crystal  space group  case  method  result
Rb6NiGe2P6S18  P21/c, no. 14  calculated at 300 K  ML-r2SCAN+rVV10  ρc_v 1.39 MJ/(m³ K)
CaCuPt2Si2  Cmmm, no. 65  -  ML-DFT (r2SCAN)  optical absorption per unit volume of a small spherical particle in water between 700 and 1350 nm 5.35 μm²/μm³
Hf3PtAl3Ge2  P-62m, no. 189  -  ML-DFT (r2SCAN)  electronic density of states at the Fermi level N(EF) 0.600 per eV per atom
TiVCaMg  P4mm  -  ML-DFT (r2SCAN)  ε2^inter(1.5 eV) 22.8
Mg12Zn3AgTe16  I-43m  -  ML-r2SCAN+rVV10  cohesive energy 2.99 eV/atom
Ti3VO8  C222, no. 21  -  ML-r2SCAN+U and HSE06  frequency of the strongest IR mode 325 1/cm
Y5Sc3S8  R-3m, no. 166  -  ML-DFT (r2SCAN)  ε2^inter(5 eV) 3.58
NiRu2Al3  Cmmm, no. 65  -  ML-DFT (r2SCAN)  smallest principal value of unscreened ħω_p 4.38 eV
TaVAg2  Cmmm, no. 65  -  ML-DFT (r2SCAN)  absolute value of the spin polarization at EF 0.0 %
La5Mg4Nb9V3Pt2  C2/m, no. 12  -  ML-DFT (r2SCAN)  width of the hyperbolic region 0.000 eV
Ga2SiTe  I-42d, no. 122  -  ML-r2SCAN+rVV10  vibrational contribution to the free energy at 1000 K -392 meV per atom
Sr2SiTe2Se2  P21/m  -  ML-r2SCAN+rVV10  first moment of the normalized phonon density of states 139 1/cm
CaHoV2O6  Pc, no. 7  -  ML-r2SCAN+U  K 193 GPa
Ta6Fe6Ru21C4  P1, no. 1  -  ML-DFT (r2SCAN)  electrical resistivity times electron MFP 25.9 ×10⁻¹⁶ Ω m²
TiNbNi4As2  P-3  -  ML-DFT (r2SCAN)  cell volume per atom 13.3 Å^3/atom
K4VO4(OH)  Pnma, no. 62  -  ML-DFT (r2SCAN)  estimated V(dE_g/dV) -0.74 eV
CsLa2Th2C10  R3m  -  ML-DFT (r2SCAN)  reflectivity at the dip wavelength 9.1 %
BaTc  P63/mmc, no. 194  -  ML-DFT (r2SCAN)  crystal density 5.07 g/cc
ReB26Te2P2N29  Pc, no. 7  -  ML-r2SCAN+rVV10 shifted to the HSE06 gap  theoretical maximum power conversion efficiency of a 0.5 μm thick solar cell from direct absorption 16.4 %
Mn2V3Mo3  Immm, no. 71  -  ML-DFT (r2SCAN)  CIELAB lightness L* 81.2
Y4RuCd  F-43m, no. 216  -  ML-r2SCAN+rVV10  lowest volume plasmon energy Ep 12.0 eV
Mo3Ru  P4/mmm, no. 123  -  ML-DFT (r2SCAN)  smallest principal value of unscreened ħω_p 5.77 eV
Zr4ZnPd11  I4/mmm, no. 139  -  ML-DFT (r2SCAN)  net spin moment 0.000 μB/atom
La8Y12Ta6O5  I-43m  -  ML-DFT (r2SCAN)  cohesive energy 5.54 eV/atom
Sc8Se3  C2/m, no. 12  -  ML-DFT (r2SCAN)  ρ0λ along the best axis 26.6 ×10⁻¹⁶ Ω m²
KGdCo4MoO10  P-1, no. 2  -  ML-r2SCAN+U  E(VB) − E(VB−1) in the spin channel of the valence-band maximum 0.061 eV
NaSbF6 (sodium hexafluoroantimonate)  Ia-3, no. 206  -  ML-r2SCAN+SOC  k-linear spin-splitting coefficient of the valence band 0.0000 eV Å
SrAl2S4  Cccm  -  ML-DFT (r2SCAN)  cohesive energy with SOC 4.66 eV/atom
film of CdAs2O6(10-10) on HgI2(001)  -  -  ML-r2SCAN+rVV10 with HSE06 band edges  barrier height for electrons going from HgI2 to CdAs2O6 -0.82 eV
Mg4Ti4Ga2Pt9  R-3m  -  ML-DFT (r2SCAN)  crystal density 11.9 g/cc
Hf8Si(CN2)3N10  P2/m, no. 10  -  ML-DFT (r2SCAN)  average speed of sound 3.00 km s⁻¹
YNbO4 (yttrium niobate)  P2/c, no. 13  calculated at 300 K  ML-DFT (r2SCAN)  median mean free path of heat-carrying phonons 19.9 nm